Estimates from a network trained on simulations for real and hypothetical materials (not calculations):

At the ML-r²SCAN+rVV10 with HSE06 band edges level, a hexagonal TaSi2(0001)/tetragonal InGaAs2(112) [zincblende (110)] Schottky contact (remark: this method failed a lab check) shows an electron barrier of 0.0 eV. According to ML-r²SCAN, Ba6MgC7O21 in R-3 (temperature: 300) has a mean lattice thermal conductivity with one isotope of each element at 300 K by the Boltzmann equation in r2SCAN of 1.2 W/(m K). At the ML model of a dielectric-dependent hybrid + spin-orbit coupling level, the β-AlGaO3/β-Ga2O3 heterojunction, (010) orientation, at the in-plane lattice constant of β-Al1.25Ga0.75O3 (remark: this method failed a lab check) shows a hole barrier from the first layer into the second of 0.0 eV. At the ML-r²SCAN level, the (110) face of germanium(IV) oxide (GeO2) in P42/mnm shows a surface energy of 1.2 J/m². According to ML-r²SCAN, CdSr4O5(10-17) in R-3m has a surface energy of 0.7 J/m². At the ML-r²SCAN level, melt-quenched amorphous silicon strontium oxynitride (Sr/(Si+Sr) = 0.15, N/(N+O) = 0.32) (remark: a learned potential made the glass) shows a static dielectric constant of 7.0. At the ML-r²SCAN level, rubidium hexafluoroplatinate(IV) (Rb2PtF6) in P-4 shows a predicted band gap of 3.1 eV. According to ML-r²SCAN+rVV10 with HSE06 band edges, P63/mmc Pt2B(0001) on Fm-3m CaS(100), fit 2 (remark: this method failed a lab check) has an electron barrier of 1.0 eV. At the ML-r²SCAN level, HgSn2Ge9Se12 in P21/m shows a mean lattice thermal conductivity with one isotope of each element at 300 K by the Boltzmann equation in r2SCAN of 0.8 W/(m K). At the ML-r²SCAN level, a-Fe0.35Ni0.28Ga0.09B0.28 (remark: a learned potential made the glass; the modulus is about 15% above a fully relaxed glass's) shows a Young's modulus of 162 GPa. According to ML-r²SCAN, EuSO5H(10-4) in P21/c (from the bulk band edges) has an ionization potential of 7.5 eV. According to ML-r²SCAN, a dilute N solute in In in Fm-3m has a heat of solution from its element of 1.8 eV. At the ML-r²SCAN+rVV10 with HSE06 band edges level, a cubic NbN(100)/orthorhombic Ca2GeO4(100) Schottky contact, fit 2 (remark: this method failed a lab check) shows an electron barrier of 0.8 eV. At the ML-r²SCAN+rVV10 level, SnPd2YCaLi2Sb(001) in P-4m2 shows a surface energy of 1.1 J/m². At the ML-r²SCAN+U level, Mg3Sb3S4(BS3)2 in P1 shows a mean electron mass of 1.0 electron masses. At the ML-r²SCAN level, ZrNi2Ge(100) in Cmcm shows a work function of 4.3 eV.